a-Al₀.₆₁Si₀.₃₉O₀.₈₆₅N₀.₅₅₃
functional: ML-DFT (r2SCAN)
remark: a learned potential made the glass
formation energy E_f: -2.2 eV per atom

C₁₄H₁₂BrN₅O₂ [No. 2]
functional: ML-DFT (r2SCAN)
remark: without LO-TO splitting
highest optical phonon frequency at Γ: 3204 cm-1

TaMoN on AlGaN2(0001)
functional: ML-r2SCAN with HSE06 band edges
remark: this method failed a lab check
electron injection barrier: 1.4 eV

RhSn10Ge4AsO32 [Fmmm]
functional: ML-DFT (r2SCAN)
G-modulus: 110 GPa

LaOs₂ deposited on AlGaN₂ (101̄0)
functional: ML-r2SCAN with HSE06 band edges
remark: this method failed a lab check
electron injection barrier: 2.1 eV

SrBiF [P-42m]
functional: ML-r2SCAN+rVV10
plasma frequency ωp: 5.0 eV

Hf<sub>0.58</sub>Al<sub>0.2</sub>Zr<sub>0.11</sub>Si<sub>0.11</sub>O<sub>1.9</sub> glass
functional: ML-r2SCAN+rVV10
remark: a learned potential made the glass
ΔEf: -3.5 eV per atom

Fe₅(VO₄)₄ [No. 2]
functional: ML-DFT (r2SCAN)
bulk modulus: 128 GPa

PaRuGa [I4mm]
functional: ML-hybrid DFT (HSE06)
estimated bandgap: 0.0 eV

Ra₆OSe₃S₂ [No. 12]
functional: ML-r2SCAN+rVV10
hole effective mass: 1.3 m₀

Mg3Zn2Se5 [I-4m2], (1110) surface, from the bulk band edges
functional: ML-r2SCAN+rVV10
IP: 6.2 eV

La₅SbSe₄ [No. 71]
functional: ML-r2SCAN+rVV10
bulk modulus: 72 GPa